silver indium selenide AgIn₅Se₈ [C2]; ML-r2SCAN; average electron effective mass 0.130 m₀
hexagonal TaSi₂(101̄0) on top of hexagonal Li₃As(0001); ML-r2SCAN+rVV10 (remark: this method failed a lab check); work per unit area to separate the interface into two free surfaces 1.52 J m⁻²
sillenite Bi₁₂GeO₂₀(100) contacted by cubic LaS(100); ML-r2SCAN+rVV10 with HSE06 band edges (remark: this method failed a lab check); electron injection barrier 0.15 eV
Hf₂Pt₂InBi intermetallic [I4̄2d]; ML-r2SCAN (remark: without LO-TO splitting); highest Γ-point phonon frequency 187 cm-1
scandium telluride ScTe₄ [P4/mcc]; ML-r2SCAN+rVV10 (remark: without LO-TO splitting); highest Γ-point phonon frequency 225 cm-1
U3Rh3Sb4 [I-43d], (321) surface; ML-r2SCAN; workfunction 4.03 eV
Ti₅CoCrBi intermetallic [R3m]; ML-r2SCAN; elastic shear modulus 57 GPa
AgGaS2 [Pmn21], at 300 K; ML-r2SCAN; κ_lat without phonon-isotope scattering 1.27 W/(m·K)